Formula & Functional & Remark & Estimated optical band gap (Tauc) [eV] \\
\hline
B2O3-SiO2-P2O5 glass (34.6 mol% B2O3 and 19.2 mol% P2O5, balance SiO2) & ML-r²SCAN with HSE06's shift & a learned potential made the glass; this method failed a lab check & 7.77 \\
Se48Sb29Ge18Hf5 glass & ML-r²SCAN with HSE06's shift & a learned potential made the glass; this method failed a lab check & 0.95 \\
HfO2-SiO2-ZnO glass (27 mol% SiO2 and 9 mol% ZnO, balance HfO2) & ML-r²SCAN with HSE06's shift & a learned potential made the glass; this method failed a lab check & 5.65 \\
Si47Se37Ge16 glass & ML-r²SCAN with HSE06's shift & a learned potential made the glass; this method failed a lab check & 1.34 \\
La2O3-Al2O3-HfO2 glass (33.3 mol% HfO2 and 25.8 mol% Al2O3, balance La2O3) & ML-r²SCAN with HSE06's shift & a learned potential made the glass; this method failed a lab check & 5.57 \\
amorphous Hf66Nb34 oxide & ML-r²SCAN with HSE06's shift & a learned potential made the glass; this method failed a lab check & 4.34 \\
GeO2-doped Al2O3 glass (24.6 mol% GeO2) & ML-r²SCAN with HSE06's shift & a learned potential made the glass; this method failed a lab check & 4.92 \\
HfO2-Ta2O5 glass (28.2 mol% Ta2O5, balance HfO2) & ML-r²SCAN with HSE06's shift & a learned potential made the glass; this method failed a lab check & 4.86 \\
HfO2-La2O3-Al2O3 glass (24.5 mol% La2O3 and 19.4 mol% Al2O3, balance HfO2) & ML-r²SCAN with HSE06's shift & a learned potential made the glass; this method failed a lab check & 5.63 \\
amorphous Si90P10 oxynitride with 69% N & ML-r²SCAN with HSE06's shift & a learned potential made the glass; this method failed a lab check & 4.87 \\
La2O3-doped WO3 glass (24.2 mol% La2O3) & ML-r²SCAN with HSE06's shift & a learned potential made the glass; this method failed a lab check & 4.42 \\
amorphous Ni86Nb14 oxide & ML-r²SCAN with HSE06's shift & a learned potential made the glass; this method failed a lab check & 3.97 \\
Te41S36Si13Ge10 glass & ML-r²SCAN with HSE06's shift & a learned potential made the glass; this method failed a lab check & 0.87 \\
Al2O3-K2O-SiO2-CaO glass (23.9 mol% CaO, 22.5 mol% Al2O3 and 18.3 mol% K2O, balance SiO2) & ML-r²SCAN with HSE06's shift & a learned potential made the glass; this method failed a lab check & 5.55 \\
Se57Bi23Si20 glass & ML-r²SCAN with HSE06's shift & a learned potential made the glass; this method failed a lab check & 1.65 \\
S50As34Ge10Se6 glass & ML-r²SCAN with HSE06's shift & a learned potential made the glass; this method failed a lab check & 2.00 \\
amorphous Si40Hf27Al20La13 oxynitride with 46% N & ML-r²SCAN with HSE06's shift & a learned potential made the glass; this method failed a lab check & 4.13 \\
amorphous Ti37Ta23Mg22Nb18 oxide & ML-r²SCAN with HSE06's shift & a learned potential made the glass; this method failed a lab check & 4.26 \\
P2O5-SiO2-Al2O3 glass (31.9 mol% P2O5 and 9.9 mol% Al2O3, balance SiO2) & ML-r²SCAN with HSE06's shift & a learned potential made the glass; this method failed a lab check & 7.60 \\
Sn0.86Zr0.09Ge0.05O2 glass & ML-r²SCAN with HSE06's shift & a learned potential made the glass; this method failed a lab check & 2.53 \\
P2O5/B2O3-doped SiO2 glass (12.1 mol% P2O5 and 9.1 mol% B2O3) & ML-r²SCAN with HSE06's shift & a learned potential made the glass; this method failed a lab check & 7.88 \\
HfO2-Al2O3-B2O3-TiO2 glass (23.6 mol% Al2O3, 11.5 mol% B2O3 and 10.8 mol% TiO2, balance HfO2) & ML-r²SCAN with HSE06's shift & a learned potential made the glass; this method failed a lab check & 4.36 \\
Ta2O5-HfO2-GeO2 glass (29.7 mol% HfO2 and 14.1 mol% GeO2, balance Ta2O5) & ML-r²SCAN with HSE06's shift & a learned potential made the glass; this method failed a lab check & 4.77 \\
amorphous Si45Al42Nb13 oxide & ML-r²SCAN with HSE06's shift & a learned potential made the glass; this method failed a lab check & 4.65 \\
amorphous Ta57Hf39Zr4 oxide & ML-r²SCAN with HSE06's shift & a learned potential made the glass; this method failed a lab check & 4.79 \\
ZrO2-Al2O3-HfO2-Nb2O5 glass (14 mol% Al2O3, 14 mol% HfO2 and 2.9 mol% Nb2O5, balance ZrO2) & ML-r²SCAN with HSE06's shift & a learned potential made the glass; this method failed a lab check & 4.78 \\
TiO2/Ga2O3-doped Ta2O5 glass (16.5 mol% TiO2 and 7.3 mol% Ga2O3) & ML-r²SCAN with HSE06's shift & a learned potential made the glass; this method failed a lab check & 4.56 \\
amorphous Sb5Te55Se40 & ML-r²SCAN with HSE06's shift & a learned potential made the glass; this method failed a lab check & 0.64 \\
amorphous Ta75Hf13Ba12 oxide & ML-r²SCAN with HSE06's shift & a learned potential made the glass; this method failed a lab check & 4.76 \\
TiO2-SiO2-Nb2O5 glass (36.7 mol% SiO2 and 18.3 mol% Nb2O5, balance TiO2) & ML-r²SCAN with HSE06's shift & a learned potential made the glass; this method failed a lab check & 4.32 \\
SiO2-B2O3-ZrO2-SrO glass (17.3 mol% ZrO2, 15.6 mol% B2O3 and 8.1 mol% SrO, balance SiO2) & ML-r²SCAN with HSE06's shift & a learned potential made the glass; this method failed a lab check & 6.04 \\
amorphous Al50Si50 oxynitride with 19% N & ML-r²SCAN with HSE06's shift & a learned potential made the glass; this method failed a lab check & 5.65 \\